Source of all values: a machine-learned model estimating the named method's output, not calculations or measurements. Some random noise has been added.

Method: ML-r²SCAN; property: segregation energy per dopant atom; structure: an interstitial scandium atom at the plane of contact between VGe₂ (CrSi2 type) and Si(110) (remark: an idealized interface); value: about -2.10 eV.
For reference, the ML-r²SCAN solute segregation energy (energy with the dopant at its preferred interface site less that with it in the semiconductor) for the amorphous Zr₀.₈Sc₀.₂O₁.₉/Ge(001) heterointerface hosting an extra molybdenum atom between lattice sites (remark: an idealized interface; a learned potential made the glass) is -1.6 eV.
Applied to Zn on SiGe(110) with substitutional antimony on the Si site at the interface (remark: an idealized interface), ML-r²SCAN gives the interfacial dopant segregation energy as about -0.6 eV.
Going by ML-r²SCAN, the segregation energy (negative when the best interface site is more stable than a site inside the semiconductor) for a single sodium interstitial placed at the Re-on-Si(110) interface (remark: an idealized interface) should be about -1.64 eV.
We report the ML-r²SCAN interfacial segregation energy (energy at the preferred interface site, taking the semiconductor interior as zero) for a substitutional gallium atom located at the Si(001)/YNi (relaxed from COD 2106095) boundary (remark: an idealized interface) as -0.6 eV.
Going by ML-r²SCAN, the bulk-to-interface transfer energy (dopant energy at the best interface site minus that in the semiconductor) for interstitial manganese where Er₅Si₃ meets Si(111) (remark: an idealized interface) should be -1.9 eV.
Turning to aluminum substituting for Si placed at the LaGa₂ (relaxed from COD 8101139)-on-Si(001) interface (remark: an idealized interface), the ML-r²SCAN dopant segregation energy (best interface site relative to the semiconductor interior, negative if the interface is preferred) amounts to -1.1 eV.
Method: ML-r²SCAN; property: segregation energy (final minus initial energy as the dopant leaves the semiconductor interior for the best interface site); structure: substitutional indium on the Ge site in the interfacial region of Ti₅Si₃/Ge(110) (remark: an idealized interface); value: about -1.4 eV.
Our ML-r²SCAN estimate of the segregation energy (energy change on moving the dopant from inside the semiconductor to its most stable interface site) for a single zinc interstitial at the HfGe/Si(111) interface (remark: an idealized interface) is about -1.61 eV.
The table lists the ML-r²SCAN segregation energy per dopant atom for interstitial copper at the interface between Na and Si(110) (remark: an idealized interface) as -1.5 eV.
Next is a substitutional magnesium atom at the interface between ZrGe₂ (C49) and Ge(001) (remark: an idealized interface), where ML-r²SCAN puts the segregation energy per atom (most stable interface position minus a position inside the semiconductor) at about -1.6 eV.
Our ML-r²SCAN estimate of the best-site segregation energy for substitutional indium where HfGe₂ meets Ge(001) (remark: an idealized interface) is about -0.27 eV.
Our ML-r²SCAN estimate of the interfacial segregation energy (energy at the preferred interface site, taking the semiconductor interior as zero) for boron occupying one Ge site at the plane of contact between Ca₅Si₃ and Ge(111) (remark: an idealized interface) is about 0.2 eV.
The ML-r²SCAN data give the interface segregation energy (lowest-energy interface site minus semiconductor bulk site) for the Zr_i defect at the plane of contact between IrGe and Si(111) (remark: an idealized interface) as -3.3 eV.
